Machine-learning estimates, not calculations

CuZn(110) on Mo2N(100) (anti-anatase structure) by ML-estimated r2SCAN+rVV10 (remark: this method has passed no lab check, and failed one on pairs that react) → work of separation 2.79 J/m²
I4/mmm indium(101)/R-3m antimony(0001) interface by ML-estimated r2SCAN+rVV10 → work of separation 0.5 J/m²
Fm-3m silver(110)/Fm-3m germanium telluride (110) interface by ML-estimated r2SCAN+rVV10 (remark: this method failed a lab check: work of separation) → work of separation 1.23 J/m²
P4/mmm NbIr(110) on Pm-3m Ba3SnO(110) by ML-estimated r2SCAN+rVV10 → work of separation 1.63 J/m²
P42/mnm RuO2(101) on P4/nmm NaMgAs(101) by ML-estimated r2SCAN+rVV10 (remark: this method failed a lab check: work of separation) → work of separation 1.16 J/m²
niobium nitride (001) (rock salt structure) covered by lead(001) by ML-estimated r2SCAN+rVV10 (remark: this method has passed no lab check, and failed one on pairs that react) → work of separation 0.95 J/m²
Cd(0001) on N-ended TaN(10−12) (tungsten carbide structure) by ML-estimated r2SCAN+rVV10 (remark: this method has passed no lab check, and failed one on pairs that react) → work of separation 1 J/m²
Pnma LaAsTe(101)/P63/mmc lanthanum fluoride selenide (10-10) interface by ML-estimated r2SCAN+rVV10 → work of separation 0.58 J/m²
Fd-3m YNi2(100)/Fm-3m tantalum carbide (100) interface by ML-estimated r2SCAN+rVV10 → work of separation 2.87 J/m²
Pm-3m NbIr3(100)/Pnma AlO2H(100) interface by ML-estimated r2SCAN+rVV10 (remark: this method failed a lab check: work of separation) → work of separation 1.05 J/m²
P63/mmc BN(0001) on Pnma ScAlO3(110) by ML-estimated r2SCAN+rVV10 → work of separation 0.45 J/m²
P6/mmm ThIr5(0001)/Fm-3m praseodymium dihydride (111) interface by ML-estimated r2SCAN+rVV10 → work of separation 3.72 J/m²
Cmcm nickel monoboride (010)/Fd-3m NdMg2(110) interface by ML-estimated r2SCAN+rVV10 → work of separation 2.71 J/m²
Pm-3m HoHg(100) on R-3c Ga2O3(0001) by ML-estimated r2SCAN+rVV10 (remark: this method failed a lab check: work of separation) → work of separation 3.2 J/m²
R-3m RbYS2(10-11)/I4/mmm lanthanum oxytelluride (102) interface by ML-estimated r2SCAN+rVV10 → work of separation 0.55 J/m²
P6/mmm magnesium diboride (0001)/R-3 calcium stannate (0001) interface by ML-estimated r2SCAN+rVV10 (remark: this method failed a lab check: work of separation) → work of separation 1.03 J/m²